TlSb12O20 (I23, cubic) was studied in ML-r2SCAN meta-GGA, where its mass density equals 6.38 g/cc.
H10C12IBrO2 (P212121) (at 300 K) was studied in ML-r2SCAN meta-GGA, where its thermal diffusivity of the lattice equals 0.58 mm²/s.
Within ML-r2SCAN meta-GGA, Mg5Zn2Pd3Au4 (P4/mmm, tetragonal) is found to have an average interband dielectric loss factor ε″ over the 800–2500 nm band of 39.4.
Within ML-r2SCAN + SOC, Se3PO4Br (P63mc, hexagonal) is found to have a r2SCAN+SOC band gap of 3.13 eV.
The (011) surface of Cu2BeO3 (Pmmn) was studied in ML-r2SCAN meta-GGA, where its predicted surface band gap equals 0.52 eV.
the Al0.5625Ga0.4375As0.9375Sb0.0625/InP0.875As0.125 heterojunction grown on InP(001) was studied in ML-HSE06 + SOC, where its predicted E_g(first layer) equals 1.43 eV.
Within ML-r2SCAN meta-GGA, Ac7Pt5Tl (Cmcm, orthorhombic) is found to have an interband ε_2 at 1.25 eV of 29.1.
Y3Ga12Se2 (P-6m2, hexagonal) was studied in ML-r2SCAN meta-GGA, where its total magnetic moment per atom equals 0.000 Bohr magnetons per atom.
Within ML-r2SCAN meta-GGA, RuIr2O6 (P42/mnm, tetragonal) is found to have an energy of the lowest non-ferromagnetic order relative to the ferromagnetic state of -5 meV per magnetic atom.
PuZn3P3 (R-3) was studied in ML-HSE06 hybrid DFT, where its predicted smallest direct band-gap energy E_g,dir equals 1.15 eV.
Within ML-r2SCAN meta-GGA, CaPd2Sn (I4cm) is found to have a Debye temp. of 221 K.
Within ML-r2SCAN meta-GGA, Li2Co5GeB2 (P4/mbm, tetragonal) is found to have a predicted E_g (with SOC) of 0.00 eV.
ZnIn2Te3S (P1, triclinic) was studied in ML-HSE06 hybrid DFT, where its reflectivity below the band gap equals 0.221.
Ti2GeO6 (Ibam, orthorhombic) was studied in ML-r2SCAN + SOC, where its CB spin splitting equals 0.0 meV.
Within ML-r2SCAN + SOC, CsBaVSe4 (Pccn, orthorhombic) is found to have a CB spin splitting of 0.0 meV.
Within ML-r2SCAN meta-GGA, Sc6Cu5 (C2/m, monoclinic) is found to have an interband ε_2 at 1.5 eV of 16.5.
C3I10Mn2N2O2 (Cmc21) was studied in ML-r2SCAN+rVV10, where its B equals 9 GPa.
C18H20Si2 (P-1, triclinic) was studied in ML-r2SCAN + SOC, where its valence-band linear Rashba/Dresselhaus spin-splitting coefficient equals 0.0000 eV Å.
B2 HoHg (111)/hexagonal TaS2 (0001) was studied in ML-r2SCAN+rVV10, where its contact potential difference equals -3.06 eV.
NiCa2CuF8 (P-1, triclinic) was studied in ML-r2SCAN meta-GGA, where its θ_D (from mean phonon frequency) equals 507 K.
Within ML-r2SCAN meta-GGA, Ca3VFe14Rh3 (P4/mmm, tetragonal) is found to have a saturation magnetization of 1.451 T.
Within ML-r2SCAN+rVV10, Zr2Ti9TlC3S7 (Cmm2, orthorhombic) is found to have an absorption cross section per unit volume of a small sphere in water from 400 to 700 nm of 17.9 μm²/μm³.
the ScCu2Ga–InAlAs2 (110) interface was studied in ML-r2SCAN with HSE06 band edges (remark: this method failed a lab check), where its Schottky barrier to the valence band equals 1.08 eV.
Sr2PRuPt2O11 (P21, monoclinic) was studied in ML-HSE06, on the structure from r2SCAN, of the electrons alone, at long wavelengths, where its double refraction equals 0.731.
Within ML-r2SCAN+rVV10, Sc2S3 (R-3m) is found to have a F_vib(50 K) of 42.1 meV/atom.
MgZrNi8P5 (P31m) was studied in ML-r2SCAN meta-GGA, where its stiffness matrix element C13 equals 129 GPa.
Within ML-r2SCAN meta-GGA, Tl2VF6 (I4/mmm, tetragonal) is found to have a saturation magnetization of 0.063 T.
Within ML-r2SCAN meta-GGA, SrTlInS3 (Cmcm, orthorhombic) (temperature: 300 K) is found to have a lattice thermal conductivity κ_L for 100 nm grains of 0.71 W/(m·K).
Sr12Mn6O23 (P-1) was studied in ML-r2SCAN+U, where its electron density-of-states effective mass equals 3.1 m₀.
Within ML-r2SCAN meta-GGA, Pd2Pt8Au (C2/m) is found to have a r.m.s. Fermi speed of 2.91 ×10⁵ m/s.
Hf7TiO16 (P-1, triclinic) was studied in ML-r2SCAN + SOC, where its spin-splitting coefficient α_CB equals 0.0000 eV Å.
RbH2AsO4 (I-42d, tetragonal) was studied in ML-r2SCAN shifted to the HSE06 gap, where its long-wavelength refractive-index anisotropy equals 0.036.